ML estimates for possibly hypothetical materials (not simulated directly)

At the ML-r²SCAN+rVV10 level, LaMg2Ir2 in P-3m1 shows an elastic constant (C33) of 134 GPa.
At the ML-r2SCAN level, Hf3Pd4As4 in No. 121 shows an elastic constant (C33) of 187 GPa.
At the ML-r2SCAN level, Rh4Sr3Mg in No. 123 shows an elastic constant (C33) of 107 GPa.
At the ML-r²SCAN+rVV10 level, Ba7YSb2O2 in No. 139 shows an elastic constant (C33) of 62 GPa.
According to ML-r2SCAN, Sr3In in No. 123 has an elastic constant (C33) of 31 GPa.
According to ML-r2SCAN, Pd12In3Sb in No. 123 has an elastic constant (C33) of 191 GPa.
According to ML-r2SCAN, SePd2 in No. 164 has an elastic constant (C33) of 164 GPa.
According to ML-r2SCAN, CaPuPa2Al2O12 in No. 141 has an elastic constant (C33) of 297 GPa.
At the ML-r2SCAN level, KYTiO4 in No. 129 shows an elastic constant (C33) of 127 GPa.
At the ML-r2SCAN level, Ta3Al5Zn12Ag6Ir6 in No. 98 shows an elastic constant (C33) of 255 GPa.
At the ML-r2SCAN level, Y14Sc7Cu8Pt in No. 123 shows an elastic constant (C33) of 99 GPa.
At the ML-r²SCAN+rVV10 level, CaSiP2 in C2/c shows an elastic constant (C33) of 106 GPa.
At the ML-r2SCAN level, Zn5Ga4 in No. 139 shows an elastic constant (C33) of 96 GPa.
According to ML-r2SCAN, ZnYAgO3 in No. 11 has an elastic constant (C33) of 186 GPa.
According to ML-r²SCAN+rVV10, C8H20S2Ge2 in P-1 has an elastic constant (C33) of 14 GPa.
At the ML-r2SCAN level, La6TaSb2 in No. 189 shows an elastic constant (C33) of 72 GPa.
According to ML-r2SCAN, Sc8Mn2Zn2GaGe6 in P4/mmm has an elastic constant (C33) of 156 GPa.
At the ML-r²SCAN+rVV10 level, Pu2BiBTe2S3 in No. 59 shows an elastic constant (C33) of 67 GPa.
At the ML-r2SCAN level, Ca2MgF6 in P21/c shows an elastic constant (C33) of 85 GPa.
At the ML-r²SCAN+rVV10 level, BaGa2Te2S6 in No. 6 shows an elastic constant (C33) of 45 GPa.
At the ML-r²SCAN+rVV10 level, Li3SbS2 in No. 31 shows an elastic constant (C33) of 66 GPa.
At the ML-r2SCAN level, Ta2WPd in P4/mmm shows an elastic constant (C33) of 332 GPa.
According to ML-r2SCAN, Sr2PdCuN in No. 65 has an elastic constant (C33) of 148 GPa.
According to ML-r2SCAN, GaRh2Pd in No. 44 has an elastic constant (C33) of 302 GPa.
At the ML-r²SCAN+U level, Rb3Fe2F9 in No. 194 shows an elastic constant (C33) of 55 GPa.
At the ML-r²SCAN+rVV10 and r²SCAN level, Ca4NiTe5 in No. 160 shows an elastic constant (C33) of 42 GPa.
At the ML-r²SCAN+rVV10 level, ordered ZnTe0.2Se0.8 in No. 82 shows an elastic constant (C33) of 95 GPa.
According to ML-r2SCAN, Cu5Si in Cmmm has an elastic constant (C33) of 210 GPa.
According to ML-r2SCAN, SmGdZnPt in P2/m has an elastic constant (C33) of 105 GPa.
At the ML-r2SCAN level, Zn18Ge3PdAu2 in No. 8 shows an elastic constant (C33) of 131 GPa.
At the ML-r2SCAN level, K7Nb(SO4)6 in No. 148 shows an elastic constant (C33) of 41 GPa.
According to ML-r2SCAN, Mg2NiIrAl in P21/m has an elastic constant (C33) of 167 GPa.